Q: What does ML-r2SCAN with HSE06's shift give for amorphous germanium-tellurium-selenium (13 at.% Ge, 82 at.% Te and 5 at.% Se) (remark: a learned potential made the glass; this method failed a lab check)?
A: The predicted E_Tauc is 0.59 eV.

Q: What does ML-r2SCAN with HSE06's shift give for amorphous Ge77Co9Zn8Bi6 oxide (remark: a learned potential made the glass; this method failed a lab check)?
A: The predicted E_Tauc is 4.43 eV.

Task: estimate the ML-r2SCAN with HSE06's shift result for amorphous Al20.8Si7.8Ba7.4Mg7.4O47N9.6 (remark: a learned potential made the glass; this method failed a lab check).
Answer: predicted E_Tauc 4.75 eV

Task: estimate the ML-r2SCAN with HSE06's shift result for amorphous Si56Sn15As29 (remark: a learned potential made the glass; this method failed a lab check).
Answer: predicted E_Tauc 0.88 eV